# Predictions of a model fitted to DFT for materials that may not exist

Task: estimate the ML-r²SCAN+U+rVV10 result for KSrMoCl₆ (P-31c).
Answer: m_h 12.1 mₑ

Task: estimate the ML-r2SCAN meta-GGA result for Dy₂Mo₄O₁₅ (P-1).
Answer: m_h 14.5 mₑ

Q: What does ML-r2SCAN meta-GGA give for Li₂RbSb (Fm-3m)?
A: The m_h is 0.52 mₑ.

Q: What does ML-HSE06 with spin-orbit coupling where it matters, averaged at 300 K, over all directions give for InAl₂N₃ (Cm) (carriers: holes)?
A: The average effective mass of holes with the HSE06 hybrid functional is 1.47 mₑ.

Task: estimate the ML-r²SCAN+rVV10 result for GaNSe₂Cl₄ (Pnma).
Answer: m_h 5.0 mₑ

Task: estimate the ML-r²SCAN+rVV10 result for MgTe₂I₆ (Fddd).
Answer: m_h 1.56 mₑ

Task: estimate the ML-r2SCAN meta-GGA result for Sr₂ZnO₃ (P-3m1).
Answer: m_h 2.76 mₑ

Q: What does ML-r²SCAN+U give for HgTiNp(PO₄)₃ (R3c)?
A: The m_h is 18.2 mₑ.

Task: estimate the ML-r²SCAN+rVV10 result for Cu₂Cd₃Cl₈ (C2/m).
Answer: m_h 7.5 mₑ

Task: estimate the ML-r2SCAN meta-GGA result for KNd₂CuS₄ (Cmcm).
Answer: m_h 1.43 mₑ

Q: What does ML-r2SCAN meta-GGA give for Gd5Y3O12 (C2)?
A: The m_h is 6.0 mₑ.

Q: What does ML-r²SCAN+U give for ZnNi₂WO₆ (R3)?
A: The m_h is 4.1 mₑ.

Q: What does ML-r2SCAN meta-GGA give for Dy₂O₂Se (Cmmm)?
A: The m_h is 0.66 mₑ.

Task: estimate the ML-r²SCAN, averaged at 300 K, over all directions result for LaTa₂NbN₆ (C2).
Answer: ⟨m_h*⟩ 1.15 mₑ

Q: What does ML-r2SCAN meta-GGA give for Hg2TiOP2 (C2)?
A: The m_h is 0.49 mₑ.

Q: What does ML-r2SCAN meta-GGA give for Na₂InBO₄ (I-4)?
A: The m_h is 4.8 mₑ.